ML-estimated hardness of Ta0.93Re0.07 at 300 K: 2.9 GPa
ML-estimated hardness of Si0.2Sb0.8 (#63) at 300 K: 2.0 GPa